These calculated values have been blurred a little, so none is exact.

We consider substitutional Te on Ge or Si sites at the Ge/Si(110) interface (at a coverage of 1.59 × 10¹⁴ atoms cm⁻²), for which the approximate r2SCAN segregation energy relative to bulk germanium is 0.00 eV.
At the approximate r2SCAN level, the E_seg (relative to bulk In0.5Al0.5As) for Be in place of Al or In at the interface of In0.5Al0.5As on InP(001) (1.43×10¹⁴ per cm²) is about 0.1 eV.
For reference, the approximate r2SCAN E_seg (relative to bulk In0.5Ga0.5As) for N in place of As or P at the interface of In0.5Ga0.5As on InP(001) (0.72×10¹⁴ per cm²) is -0.1 eV.
Result for interfacial Sc occupying Al or In lattice sites in the In0.5Al0.5As/InP(001) heterostructure (at a coverage of 1.43 × 10¹⁴ atoms cm⁻²), approximate r2SCAN level, E_seg (relative to bulk In0.5Al0.5As): about -0.12 eV.
With the approximate r2SCAN functional, the E_seg (relative to bulk GaAs) for interfacial In occupying Al or Ga lattice sites in the AlAs/GaAs(001) heterostructure (at a coverage of 1.56 × 10¹⁴ atoms cm⁻²) works out to about -0.04 eV.
